Predictions of a model fitted to DFT for possibly hypothetical materials.

Sc6Ga3Si3Pd2 (P63/mmc) by ML-r2SCAN meta-GGA -> elastic tensor component C11 191 GPa
PdRb₂F₆ (P4₂/mnm, no. 136) by ML-r2SCAN meta-GGA -> elastic tensor component C11 37 GPa
barium tetragermanate-type BaSi₄O₉ (P321, no. 150) by ML-r2SCAN meta-GGA -> elastic tensor component C11 215 GPa
Pt₃Cu₉Al₆Hf₂Y (Cmce, no. 64) by ML-r2SCAN meta-GGA -> elastic tensor component C11 250 GPa
CdSe (P6₄22, no. 181) by ML-r²SCAN+rVV10 and r²SCAN -> elastic tensor component C11 77 GPa
ThY₃B₂₄ (Cmmm, no. 65) by ML-r2SCAN meta-GGA -> elastic tensor component C11 501 GPa
SnSbF₅ (Cc, no. 9) by ML-r2SCAN meta-GGA -> elastic tensor component C11 31 GPa
Cu₃BiSr₂O₆ (P4/mmm, no. 123) by ML-r2SCAN meta-GGA -> elastic tensor component C11 230 GPa
WRu4Al3 (I4/mmm) by ML-r2SCAN meta-GGA -> elastic tensor component C11 447 GPa
Cr₅PtLa₈ (I4̄, no. 82) by ML-r2SCAN meta-GGA -> elastic tensor component C11 65 GPa
RhCo₃O₈ (Cc, no. 9) by ML-r²SCAN+U -> elastic tensor component C11 287 GPa
C₅H₉N₃ (P1̄, no. 2) by ML-r2SCAN meta-GGA -> elastic tensor component C11 24 GPa
Pr9Cu4Ni5Ir4 (C2/m) by ML-r2SCAN meta-GGA -> elastic tensor component C11 131 GPa
Ir₃LaSi₂ (Imma, no. 74) by ML-r2SCAN meta-GGA -> elastic tensor component C11 376 GPa
Al₅PdNiLa (Imm2, no. 44) by ML-r2SCAN meta-GGA -> elastic tensor component C11 177 GPa
CaIn3Ga (C2/m) by ML-r2SCAN meta-GGA -> elastic tensor component C11 59 GPa
OsCe₂Si₃ (Fmmm, no. 69) by ML-r2SCAN meta-GGA -> elastic tensor component C11 178 GPa
Yb₅La₃Ge₃H₆Cl (R3̄m, no. 166) by ML-r2SCAN meta-GGA -> elastic tensor component C11 120 GPa
Fe₃Ni₃O₈ (Imma, no. 74) by ML-r²SCAN+U -> elastic tensor component C11 288 GPa
Ga₂Zn₃AlY₄La₂ (I4/mmm, no. 139) by ML-r2SCAN meta-GGA -> elastic tensor component C11 103 GPa
ZrKOAs (Pca2₁, no. 29) by ML-r2SCAN meta-GGA -> elastic tensor component C11 69 GPa
PtZnMg₁₄O₁₆ (Pmmm, no. 47) by ML-r²SCAN+U -> elastic tensor component C11 289 GPa
OsLa3Nb (Pm-3m) by ML-r2SCAN meta-GGA -> elastic tensor component C11 93 GPa
VHf₂Se₆ (C2/m, no. 12) by ML-r²SCAN+rVV10 -> elastic tensor component C11 37 GPa